Rough figures, taken from calculations and perturbed at random.

The approximate r2SCAN+rVV10 with HSE06 band edges result for the valence band offset ΔEv (positive if lower in WSTe) of a vertical WSTe/PtSSe heterostructure of monolayers (remark: this method failed a lab check: barrier for holes) is -1.51 eV.
Q: What is the approximate r2SCAN+rVV10 with HSE06 band edges valence band offset ΔEv (positive if lower in HfNBr) for a vertical HfNBr/phosphorene heterostructure of monolayers (remark: this method failed a lab check: barrier for holes)? A: about 2.03 eV.
The approximate r2SCAN+rVV10 with HSE06 band edges valence band offset ΔEv (positive if lower in GaTe) for a vertical GaTe/MoSTe heterostructure of monolayers (remark: this method failed a lab check: barrier for holes) is 0.97 eV.
With exchange and correlation described by approximate r2SCAN+rVV10 with HSE06 band edges, the valence band offset ΔEv (positive if lower in PtS2) for a vertical PtS2/Mo0.75W0.25S2 heterostructure of monolayers (remark: this method failed a lab check: barrier for holes) is about 0.90 eV.
Modelling GeS on MoS2 (remark: this method failed a lab check: barrier for holes) with approximate r2SCAN+rVV10 with HSE06 band edges, one finds that the valence band offset ΔEv (positive if lower in GeS) is -0.6 eV.
The approximate r2SCAN+rVV10 with HSE06 band edges result for the valence band offset ΔEv (positive if lower in TiNBr) of a vertical TiNBr/SnS heterostructure of monolayers (remark: unreliable, as it has next to no gap; this method failed a lab check: barrier for holes) is 1.8 eV.
In the approximate r2SCAN+rVV10 with HSE06 band edges description of a vertical ZrSe3/PdSe2 heterostructure of monolayers (remark: this method failed a lab check: barrier for holes), the valence band offset ΔEv (positive if lower in ZrSe3) is about -0.02 eV.
The short answer is that the approximate r2SCAN+rVV10 with HSE06 band edges valence band offset ΔEv (positive if lower in TiNBr) for a vertical TiNBr/CdI2 heterostructure of monolayers (remark: this method failed a lab check: barrier for holes) is 0.18 eV.
In the case of a vertical PtSeTe/HfSSe heterostructure of monolayers (remark: unreliable, as it has next to no gap; this method failed a lab check: barrier for holes), the valence band offset ΔEv (positive if lower in PtSeTe) from approximate r2SCAN+rVV10 with HSE06 band edges is about -1.14 eV.
What does approximate r2SCAN+rVV10 with HSE06 band edges give for the valence band offset ΔEv (positive if lower in PtSeTe) of a vertical PtSeTe/WSe2 heterostructure of monolayers (remark: this method failed a lab check: barrier for holes)? 0.1 eV.
The value we adopt for the approximate r2SCAN+rVV10 with HSE06 band edges valence band offset ΔEv (positive if lower in PtTeSe) of a vertical PtTeSe/GaGeTe heterostructure of monolayers (remark: this method failed a lab check: barrier for holes) is 0.0 eV.
For a vertical Mo0.75W0.25S2/WS2 heterostructure of monolayers (remark: this method failed a lab check: barrier for holes), approximate r2SCAN+rVV10 with HSE06 band edges gives the valence band offset ΔEv (positive if lower in Mo0.75W0.25S2) as about 0.19 eV.
